Q: What does ML-HSE06 give for a (001)-oriented tetragonal Cd28 O5 S23 surface [P4̄m2, tetragonal] (from the bulk band edges)?
A: The ionization potential is 6.33 eV.